Machine-learning estimates, not calculations

formula  functional  remark  work of interfacial separation [J/m^2]
Pm-3m HfIr3(100) on Fm-3m K2Pt(111)  estimated r2SCAN+rVV10  this method failed a lab check: work of separation  1.67
ZrSe$_2$(0001) [P-3m1] on a MgF$_2$(110) [P4$_2$/mnm] substrate  estimated r2SCAN+rVV10  -  0.22